| Crystal | Method | Remark | Work of separation [J/m²] |
|---|---|---|---|
| Sn (110) [I41/amd]/CaZnF4 (001) [I41/a] interface | ML-r2SCAN+rVV10 | this method failed a lab check | 0.32 |
| P63/mmc Ti2AlN(0001) on I-42d CuGaTe2(110) | ML-r2SCAN+rVV10 | this method failed a lab check | 2.70 |